| formula | space group | functional | SOC-corrected r2SCAN band gap [eV] |
|---|---|---|---|
| cubic FrLaO2 | Fd-3m, no. 227 | ML-r2SCAN with spin–orbit coupling | 2.96 |
| rhombohedral LiY(CO3)2 | R-3, no. 148 | ML-r2SCAN with spin–orbit coupling | 5.52 |
| monoclinic Zr2SiSn2TeS7 | P21/c, no. 14 | ML-r2SCAN with spin–orbit coupling | 1.13 |
| CdGa2Ag2SnTe3S3 | P-1 | ML-r2SCAN with spin–orbit coupling | 1.14 |
| trigonal Tl2Rh2TiS6 | P-31m, no. 162 | ML-r2SCAN with spin–orbit coupling | 0.53 |
| monoclinic AsO(PO4) | P21/c, no. 14 | ML-r2SCAN with spin–orbit coupling | 3.43 |
| orthorhombic RbNa2As | Pmmn, no. 59 | ML-r2SCAN with spin–orbit coupling | 0.51 |
| monoclinic K2Cu2ThPo4 | C2/m, no. 12 | ML-r2SCAN with spin–orbit coupling | 0.24 |